ML estimates for possibly hypothetical materials

compound & space group & method & Abbe number \\
\hline
Cu$_2$GeF$_8$ & C2/m & ML-r2SCAN shifted to the HSE06 gap & 57 \\